# ML-estimated rigidity of Hf₃Si₂Ge: 95 GPa
<!-- Rb2CsSbF6 ML-estimated modulus of rigidity: 9 GPa -->